Estimates, from a fitted model

# ML-estimated forbidden gap [eV]; ML-estimated formation enthalpy [eV/atom]; ML-estimated Debye temperature [K]
EuHF | 2.21 -2.46 307
Bi4P2O9 (P-3c1) | 3.22 -1.81 264
HY(TeO3)2 | 3.80 -1.86 293
BaSrBiF (P4/nmm) | 0.93 -2.25 188
Zn2BiPO6 | 3.31 -1.96 356
HgIn2Te3.68Se0.32 | 0.92 -0.36 153
Na2HfPbO4 | 3.29 -2.39 321
Ba2.5Er1.5Bi3 | 0.07 -1.05 153